Output of a DFT surrogate for materials that may not exist

LuZrAlO<sub>5</sub> (P-42<sub>1</sub>m) by ML-r²SCANh -> high-frequency dielectric constant ε<sub>∞</sub> 3.8